Approximate values from a learned model (not simulated directly)

When CaCrTeF (P4/nmm) is calculated with ML-r²SCAN (remark: without LO-TO splitting), the highest zone-center phonon is 302 cm-1.